## BaCa2Hf2O7 (space group I4/mmm)
ML-r²SCAN results
C44: 71.4 GPa

## orthorhombic Gd4Y6Sb3As5P (space group Amm2)
ML-r²SCAN results
C12: 41 GPa

## trigonal Mg6Sr2TaO5P4 (space group P-3m1)
ML-r²SCAN results
net magnetization: 0.000 μ_B/atom

## tetragonal YHf2AuN (space group P4/mmm)
ML-r²SCAN results
N(E_F): 0.355 per eV per atom

## Ce6Ni6P17 (space group I-43m)
ML-r²SCAN results
net magnetization: 0.028 T

## triclinic CsWOBr4 (space group P-1)
ML-r2SCAN+U shifted to the HSE06 gap results
589 nm refractive index: 2.45

## La3NaGeS7 (space group P63)
ML-r²SCAN results
maximum clamped-film piezoelectric constant e_31,f: 0.72 C/m²

## P63/mmc MoSe2(0001) on I-42m Cu2WS4(001)
ML-r2SCAN+rVV10 results
interface dipole potential: 0.05 eV

## monoclinic SrSi2NiBRu2W (space group C2)
ML-r²SCAN results
characteristic Debye temperature Θ: 416 K

## Al2TiIn (space group P4/mmm)
ML-r²SCAN results
lowest plasmon energy: 14.9 eV

## monoclinic IrGe2 (space group P21/c), (010) facet
ML-r2SCAN+rVV10 results
mean in-plane tensile surface stress: 0.00 N/m

## BaTiO3(210) [P4mm] covered by NbTe2(20-1) [C2/m]
ML-r2SCAN+rVV10 results
interface dipole potential: 0.44 eV

## Ag5PS4 (space group Immm)
ML-r2SCAN shifted to the HSE06 gap results
refractive index at 589 nm for light polarized along c: 3.32

## monoclinic Sc3TeRh3O2 (space group C2/m)
ML-r²SCAN results
unscreened Drude plasma frequency ħω_p: 2.67 eV

## monoclinic BaAg2PbF8 (space group P2/m)
ML-HSE results
high-frequency polarizability α_∞: 17.4 Å³ per formula unit

## YHfGaSn3 (space group C2/m)
ML-r²SCAN results
net magnetization: 0.000 μ_B/atom

## tetragonal SrAl2S4 (space group I-4)
ML-r2SCAN + SOC results
CB spin splitting: 0.1 meV

## Ba8MgGa2 (space group C2/m)
ML-r²SCAN results
rms Fermi velocity ⟨v_F²⟩^(1/2): 2.19 ×10⁵ m/s

## LaCu5Al7 (space group Imm2)
ML-r²SCAN results
rms Fermi velocity ⟨v_F²⟩^(1/2): 7.40 ×10⁵ m/s

## rhombohedral Sc4NiCu2Al (space group R-3m)
ML-r²SCAN results
cohesive energy (E_coh): 4.38 eV per atom

## monoclinic Cs15Rb7Tl10Br46 (space group Cc)
ML-r2SCAN+rVV10 shifted to the HSE06 gap results
589 nm refractive index: 1.95

## I-4 ZnIn2Te4(100) on C2/m NiPS3(001)
ML-r2SCAN+rVV10 with HSE06 band edges results
CBM of ZnIn2Te4 relative to NiPS3: -0.74 eV

## Fe2SiS4 (space group Pnma), at 300 K
ML-r²SCAN results
polycrystalline lattice thermal conductivity (100 nm grain size): 1.75 W m⁻¹ K⁻¹

## NaMg2AlTe4 (space group Pmn21)
ML-HSE results
bandgap calculated with spin–orbit coupling (SOC): 2.98 eV